# Neural-network predictions for materials that may not exist (not first-principles results)

B_N in Hf2(SiN2)N2 (P-3m1, no. 164) was studied in an ML model of the study of a defect (r²SCAN, against HSE06's band edges) (remark: further charges may be stable), where its mid-gap defect formation energy in the most favourable chemical-potential limit equals 4.04 eV.
Nd on Ca's site in Ca3LaGaSb4 (Cc) (in the growth that favours it most) was studied in ML-r²SCAN+rVV10 with HSE06 band edges (remark: further charges may be stable), where its formation energy with the Fermi level at midgap equals 0.42 eV.
Si_B in YAl3(BO3)4 (R32, no. 155) (at the allowed chemical potentials that minimize its formation energy) was studied in ML-r²SCAN with HSE06 band edges (remark: further charges may be stable), where its formation energy with the Fermi level at midgap equals 1.62 eV.
Interstitial H in AlTaO4 (I41md) was studied in an ML model of the study of a defect (r²SCAN, against HSE06's band edges) (remark: further charges may be stable), where its mid-gap defect formation energy in the most favourable chemical-potential limit equals 0.26 eV.
Within ML-r²SCAN+rVV10 with HSE06 band edges, Sb_Te in ordered Zn0.5Cd0.5Te (P-4m2, no. 115) (at the allowed chemical potentials that minimize its formation energy) (remark: further charges may be stable) is found to have a formation energy with the Fermi level at midgap of 0.48 eV.
C on Sb's site in NdAl2GaSb3N (P-1) (in the growth that favours it most) was studied in ML-r²SCAN with HSE06 band edges (remark: further charges may be stable), where its formation energy with the Fermi level at midgap equals 2.24 eV.
B_C in BiCoC3O3 (I41/amd, no. 141) was studied in an ML model of the study of a defect (r²SCAN+rVV10, against HSE06's band edges) (remark: further charges may be stable), where its mid-gap defect formation energy in the most favourable chemical-potential limit equals 2.34 eV.
Within ML-r²SCAN+rVV10 with HSE06 band edges, Er_Hg in mercury cadmium sulfide (HgCd2S3) (Cc, no. 9) (at the allowed chemical potentials that minimize its formation energy) (remark: further charges may be stable) is found to have a formation energy with the Fermi level at midgap of 0.63 eV.
Within an ML model of the study of a defect (r²SCAN+rVV10, against HSE06's band edges), Nd on Ag's site in Ag3Sn2Ge3P6 (I-43m) (remark: further charges may be stable) is found to have a mid-gap defect formation energy in the most favourable chemical-potential limit of 2.62 eV.
Within ML-r²SCAN+rVV10 with HSE06 band edges, Sn_Sb in Be2SiSb4Se10 (P42/mbc, no. 135) (at the allowed chemical potentials that minimize its formation energy) (remark: further charges may be stable) is found to have a formation energy with the Fermi level at midgap of 0.19 eV.
Va_Bi in niobium bismuth oxide (NbBiO4) (Pna21, no. 33) (at the allowed chemical potentials that minimize its formation energy) was studied in ML-r²SCAN with HSE06 band edges (remark: further charges may be stable), where its formation energy with the Fermi level at midgap equals 1.65 eV.
Within ML-r²SCAN with HSE06 band edges, V on Bi's site in BiAsO4 (P21/c) (in the growth that favours it most) (remark: further charges may be stable) is found to have a formation energy with the Fermi level at midgap of 2.12 eV.
Within ML-r²SCAN with HSE06 band edges, Cl_Se in Cs2SnAs2Se6 (P-3, no. 147) (at the allowed chemical potentials that minimize its formation energy) (remark: further charges may be stable) is found to have a formation energy with the Fermi level at midgap of 0.47 eV.
O_Se in ordered Mg0.5Hg0.5Se (P3m1, no. 156) (at the allowed chemical potentials that minimize its formation energy) was studied in ML-r²SCAN+rVV10 with HSE06 band edges (remark: further charges may be stable), where its formation energy with the Fermi level at midgap equals 1.51 eV.
S_i in silver aluminum sulfide (AgAlS2) (I-42d, no. 122) (at the allowed chemical potentials that minimize its formation energy) was studied in ML-r²SCAN with HSE06 band edges (remark: further charges may be stable), where its formation energy with the Fermi level at midgap equals 1.65 eV.
Within an ML model of the study of a defect (r²SCAN, against HSE06's band edges, with one trapped carrier's self-interaction removed), Mo_Nb in calcium niobium oxide (CaNbO4) (P-1, no. 2) (remark: further charges may be stable) is found to have a mid-gap defect formation energy in the most favourable chemical-potential limit of -0.66 eV.
Within an ML model of the study of a defect (r²SCAN, against HSE06's band edges), C_N in LiZnGe3N5 (P21, no. 4) (remark: further charges may be stable) is found to have a mid-gap defect formation energy in the most favourable chemical-potential limit of 2.28 eV.
Within ML-r²SCAN with HSE06 band edges, H_i in B (R-3m, no. 166) (at the allowed chemical potentials that minimize its formation energy) (remark: further charges may be stable) is found to have a formation energy with the Fermi level at midgap of 2.44 eV.
Within ML-r²SCAN with HSE06 band edges, Ir on Si's site in CdAl2SiAs4 (I-4) (in the growth that favours it most) (remark: further charges may be stable) is found to have a formation energy with the Fermi level at midgap of 2.61 eV.
Within ML-r²SCAN+rVV10 with HSE06 band edges, F on Te's site in Ba2CaTe3 (P-3m1) (in the growth that favours it most) (remark: further charges may be stable) is found to have a formation energy with the Fermi level at midgap of 0.35 eV.
Interstitial H in RuSi (P213) was studied in an ML model of the study of a defect (r²SCAN, against HSE06's band edges) (remark: further charges may be stable), where its mid-gap defect formation energy in the most favourable chemical-potential limit equals 1.54 eV.
Cu_i in SiI2 (P63/m, no. 176) was studied in an ML model of the study of a defect (r²SCAN+rVV10, against HSE06's band edges) (remark: further charges may be stable), where its mid-gap defect formation energy in the most favourable chemical-potential limit equals 1.25 eV.
Within ML-r²SCAN with HSE06 band edges, F_Se in orthorhombic Cu2ZnSiSe4 (at the allowed chemical potentials that minimize its formation energy) (remark: further charges may be stable) is found to have a formation energy with the Fermi level at midgap of 1.87 eV.
I_N in ZrNI (R-3m, no. 166) (at the allowed chemical potentials that minimize its formation energy) was studied in ML-r²SCAN+rVV10 with HSE06 band edges (remark: further charges may be stable), where its formation energy with the Fermi level at midgap equals 3.47 eV.
Within ML-r²SCAN+rVV10 with HSE06 band edges, Va_Li in Li3SiSe4 (P-1, no. 2) (at the allowed chemical potentials that minimize its formation energy) (remark: further charges may be stable) is found to have a formation energy with the Fermi level at midgap of 0.24 eV.
Within ML-r²SCAN with HSE06 band edges, Au_Hg in mercury beryllium selenide (HgBeSe2) (I-42d, no. 122) (at the allowed chemical potentials that minimize its formation energy) (remark: further charges may be stable) is found to have a formation energy with the Fermi level at midgap of 0.56 eV.
Pm_In in scandium indium selenide (ScInSe2) (R3m, no. 160) (at the allowed chemical potentials that minimize its formation energy) was studied in ML-r²SCAN+rVV10 with HSE06 band edges (remark: further charges may be stable), where its formation energy with the Fermi level at midgap equals 1.79 eV.
Within an ML model of the study of a defect (r²SCAN+rVV10, against HSE06's band edges), H_i in Hg2CdTe2Se (Cmc21, no. 36) (remark: further charges may be stable) is found to have a mid-gap defect formation energy in the most favourable chemical-potential limit of 1.12 eV.
Within an ML model of the study of a defect (r²SCAN+rVV10, against HSE06's band edges), Ge_As in titanium nickel arsenide (Ti3Ni4As4) (I-42m, no. 121) (remark: further charges may be stable) is found to have a mid-gap defect formation energy in the most favourable chemical-potential limit of 0.44 eV.
Within ML-r²SCAN with HSE06 band edges, Al_Si in Ga4SiO8 (C2/m, no. 12) (at the allowed chemical potentials that minimize its formation energy) (remark: further charges may be stable) is found to have a formation energy with the Fermi level at midgap of -0.40 eV.
Within ML-r²SCAN with HSE06 band edges, W_Ta in actinium tantalum oxide (AcTaO4) (P-6m2, no. 187) (at the allowed chemical potentials that minimize its formation energy) (remark: further charges may be stable) is found to have a formation energy with the Fermi level at midgap of -0.45 eV.
Within ML-r²SCAN with HSE06 band edges, Sb_V in BaMnV3MoO8 (P1, no. 1) (at the allowed chemical potentials that minimize its formation energy) (remark: further charges may be stable) is found to have a formation energy with the Fermi level at midgap of 1.80 eV.